Output of a DFT surrogate for real and hypothetical materials (not calculations)

According to ML-r²SCAN with HSE06 band edges, a silicon dopant on an aluminum site (SiAl) in AlN (space group P6_3mc, no. 186) (optimal growth conditions for forming the defect) (remark: further charges may be stable) has a defect formation energy ΔHD,q (q = 0, EF = EV) of 2.2 eV.

At the ML-r²SCAN with HSE06 band edges level, Al on Zn's site in BeZnGe2As4 (space group I-4) (in the growth that favours it most) (remark: further charges may be stable) shows a defect formation energy ΔHD,q (q = 0, EF = EV) of 1.0 eV.